Crystal & Symmetry & Case & Theory & Remark & Result \\
\hline
I4/mmm Ba2ZnN2(001) on Fd-3m Ge(110) & - & - & ML-r²SCAN+rVV10 with HSE06 band edges & - & valence band offset of Ba$_2$ZnN$_2$ with respect to Ge -0.36 eV \\
RuPS & P21/c & interstitial H & ML-HSE06 & further charges may be stable & (+/0) level relative to the valence band maximum 0.87 eV \\
Li2La2Sn3O10 & I4/mmm & (001) surface, from the bulk band edges & ML-r2SCAN & - & VBM depth below vacuum 5.86 eV \\
magnesium cobalt oxide (MgCo$_3$O$_7$) & P$\bar{1}$ & - & ML-r2SCAN & - & B$_0$ 149 GPa \\
zinc tin phosphide (ZnSnP$_2$) & I4/mmm & - & ML-r2SCAN & without LO-TO splitting & ω$_{max}$(Γ) 346 1/cm \\
a-Si$_{0.8}$Zr$_{0.2}$O$_{0.78}$N$_{0.81}$ & - & - & ML-r²SCAN+rVV10 & a learned potential made the glass & mass density 3.34 g/cm^3 \\
TiAl$_3$(001)/MgSiN$_2$(010) & - & - & ML-r²SCAN+rVV10 with HSE06 band edges & this method failed a lab check & electron barrier height 2.47 eV \\
ordered Mg$_{0.5}$Zn$_{0.5}$S & P4/mmm & - & ML-HSEsol & - & electronic dielectric constant 6.09 \\
Ba$_8$Y$_{16}$Mg$_8$S$_5$O$_{35}$ & Cmm2 & - & ML-r2SCAN & - & effective mass of electrons 0.91 m0 \\
Y$_6$Pt$_3$SeS$_2$ & C2/m & - & ML-r²SCAN+rVV10 & - & shear modulus G 39.9 GPa \\
Hg$_4$TeO$_3$ & P$\bar{4}$3m & - & an ML model of an optimally tuned hybrid with spin-orbit coupling & - & estimated bandgap 0.20 eV \\
ZnBeSi$_2$N$_4$ & I$\bar{4}$ & Li$_{Zn}$ defect, in the growth that favours it most & ML-r²SCAN with HSE06 band edges & further charges may be stable & formation energy (E$_F$ = E$_g$/2) 1.02 eV \\
Fe$_3$Ge on SiGe(110) & - & - & ML-r²SCAN with HSE06 band edges & this method failed a lab check & electron barrier height 0.61 eV \\
Nb$_2$V$_3$GaCu$_{16}$SeS$_{21}$ & P$\bar{1}$ & temperature: 300 & ML-r2SCAN & - & directionally averaged lattice thermal conductivity κ$_l$ at room temperature for a monoisotopic composition (Peierls–Boltzmann equation, r2SCAN) 2.24 W/m·K \\
ordered Hg$_{0.5}$Cd$_{0.5}$Te & Pmn2$_1$ & K$_{Cd}$ defect, in the growth that favours it most & ML-r²SCAN+rVV10 with HSE06 band edges & further charges may be stable & formation energy (E$_F$ = E$_g$/2) 1.20 eV \\
In$_2$SiS$_5$ & Pc & - & ML-HSE06 & - & electronic dielectric constant 5.11 \\